Surrogate-model predictions (not calculations).

[ML-HSE06] amorphous germanium-silicon-tellurium-sulfur (37 at.% Ge, 11 at.% Si, 28 at.% Te and 24 at.% S) (remark: a learned potential made the glass): predicted bandgap energy with band tails omitted = 1.69 eV
[ML-HSE06] a-Si30.3Mg4.5O65.2 (remark: a learned potential made the glass): predicted band gap (tail states included) = 5.82 eV
[ML-HSE06] a-Ta15.6Si12.2Sc3.4O68.7 (remark: a learned potential made the glass): predicted band gap (tail states included) = 4.97 eV
[ML-HSE06] a-Si14.2La9.2Al9.2Mg5.7O61.7 (remark: a learned potential made the glass): predicted band gap (tail states included) = 5.58 eV
[ML-HSE06] amorphous arsenic-selenium (14 at.% As and 86 at.% Se) (remark: a learned potential made the glass): predicted bandgap energy with band tails omitted = 2.17 eV
[ML-r²SCAN] amorphous S52Al26Mg22 oxide (remark: a learned potential made the glass): predicted band gap (tail states included) = 4.43 eV
[ML-HSE06] amorphous Se93Ti7 oxynitride with 23% N (remark: a learned potential made the glass): predicted band gap (tail states included) = 3.24 eV
[ML-r2SCAN+D3] amorphous gallium-silicon-sulfur (7 at.% Ga, 11 at.% Si and 82 at.% S) (remark: a learned potential made the glass): predicted bandgap energy with band tails omitted = 2.16 eV